amorphous Fe67Ta23Te10 (at.%) was studied in ML-DFT-r2SCAN (remark: a learned potential made the glass), where its formation energy equals 0.12 eV/atom. amorphous Si55N45 (mass density 3.077 g cm⁻³) was studied in ML-r²SCAN+rVV10 (remark: a learned potential made the glass), where its formation energy equals -0.71 eV/atom. Within ML-r²SCAN+rVV10, amorphous Ga0.53Si0.47O0.5N0.82 (remark: a learned potential made the glass) is found to have a formation energy of -1.39 eV/atom. Within ML-r²SCAN+rVV10, amorphous ZnO–PbO (70 mol% ZnO, 30 mol% PbO) (remark: a learned potential made the glass) is found to have a formation energy of -1.46 eV/atom. Within ML-r²SCAN+rVV10, amorphous SiO2–B2O3–MgO (64.2 mol% SiO2, 25.8 mol% B2O3, 10.1 mol% MgO) (remark: a learned potential made the glass) is found to have a formation energy of -2.80 eV/atom. Within ML-DFT-r2SCAN, amorphous Cr81Sr8B11 (at.%) (remark: a learned potential made the glass) is found to have a formation energy of 0.44 eV/atom. Within ML-r²SCAN+rVV10, amorphous SiO2–ZnO (59 mol% SiO2, 41 mol% ZnO) (remark: a learned potential made the glass) is found to have a formation energy of -2.51 eV/atom. amorphous Hf0.45W0.32La0.23O1.77N0.29 was studied in ML-r²SCAN+rVV10 (remark: a learned potential made the glass), where its formation energy equals -2.97 eV/atom. Within ML-r²SCAN+rVV10, amorphous As33Se62S5 (remark: a learned potential made the glass) is found to have a formation energy of -0.01 eV/atom. amorphous SiO2–B2O3–ZnO (62.5 mol% SiO2, 25 mol% B2O3, 12.5 mol% ZnO) was studied in ML-r²SCAN+rVV10 (remark: a learned potential made the glass), where its formation energy equals -2.69 eV/atom. amorphous Ta2O5–Lu2O3–La2O3–HfO2 (36.5 mol% Ta2O5, 21.7 mol% Lu2O3, 15.7 mol% La2O3, 26.1 mol% HfO2) was studied in ML-r²SCAN+rVV10 (remark: a learned potential made the glass), where its formation energy equals -3.47 eV/atom. amorphous Fe59Ti6Si35 (at.%) was studied in ML-DFT-r2SCAN (remark: a learned potential made the glass), where its formation energy equals -0.16 eV/atom.